Rough figures, taken from calculations and perturbed at random

approximate hybrid DFT (HSE06) run on ferroelectric orthorhombic hafnium oxide, N substitutional on O adjacent to a F substitutional on O finished: binding energy of the complex ((F(O)-N(O))[+] formed from F(O)[+] + N(O)[0], positive = bound) = -0.07 eV